Surrogate-model predictions

{"compound": "film of tetragonal InGaP2(001) [zincblende (100)] on cubic Na2O(110)", "method": "estimated r2SCAN+rVV10", "ideal work of separation [J m⁻²]": 1.54}
{"compound": "film of tetragonal TiAl(001) on cubic Cs2PtCl6(100)", "method": "estimated r2SCAN+rVV10", "remark": "this method failed a lab check: work of separation", "ideal work of separation [J m⁻²]": 0.6}
{"compound": "film of orthorhombic Cr3C2(001) on hexagonal CuAlO2(10-10)", "method": "estimated r2SCAN+rVV10", "remark": "this method failed a lab check: work of separation", "ideal work of separation [J m⁻²]": 1.61}
{"compound": "film of hexagonal ThIr5(10-10) on monoclinic HfO2(10-1)", "method": "estimated r2SCAN+rVV10", "remark": "this method failed a lab check: work of separation", "ideal work of separation [J m⁻²]": 2.29}
{"compound": "film of trigonal CaI2(0001) on cubic GaN(100)", "method": "estimated r2SCAN+rVV10", "ideal work of separation [J m⁻²]": 0.24}
{"compound": "I4/mmm Gd2BiO2(103) on P4/mmm NbIr(101)", "method": "estimated r2SCAN+rVV10", "ideal work of separation [J m⁻²]": 2.31}
{"compound": "film of tetragonal ThCl4(101) on cubic PbF2(110)", "method": "estimated r2SCAN+rVV10", "ideal work of separation [J m⁻²]": 0.56}
{"compound": "film of hexagonal Ti3SiC2(10-12) on hexagonal Cd(10-10)", "method": "estimated r2SCAN+rVV10", "ideal work of separation [J m⁻²]": 1.9}
{"compound": "film of hexagonal ScTe(10-10) on orthorhombic V3B4(110)", "method": "estimated r2SCAN+rVV10", "ideal work of separation [J m⁻²]": 1.44}
{"compound": "film of trigonal HfTe2(0001) on cubic BeTe(111)B", "method": "estimated r2SCAN+rVV10", "remark": "this method failed a lab check: work of separation", "ideal work of separation [J m⁻²]": 0.28}
{"compound": "film of cubic SrMg(111) on hexagonal Ba4Ta2O9(0001)", "method": "estimated r2SCAN+rVV10", "remark": "this method failed a lab check: work of separation", "ideal work of separation [J m⁻²]": 1.05}
{"compound": "I41md NbP(101) on P63/mmc Pm(0001)", "method": "estimated r2SCAN+rVV10", "ideal work of separation [J m⁻²]": 3.49}
{"compound": "film of cubic RuAl(100) on cubic NbN(100)", "method": "estimated r2SCAN+rVV10", "ideal work of separation [J m⁻²]": 5.95}
{"compound": "Ta(110)–TiAl-terminated Ti3AlC(111) interface", "method": "estimated r2SCAN+rVV10", "remark": "this method has passed no lab check, and failed one on pairs that react", "ideal work of separation [J m⁻²]": 4.71}
{"compound": "Cu(001)–Ta2C(01−12) interface", "method": "estimated r2SCAN+rVV10", "remark": "this method has passed no lab check, and failed one on pairs that react", "ideal work of separation [J m⁻²]": 3.5}
{"compound": "film of tetragonal NbP(101) on cubic RbCaF3(100)", "method": "estimated r2SCAN+rVV10", "remark": "this method failed a lab check: work of separation", "ideal work of separation [J m⁻²]": 0.84}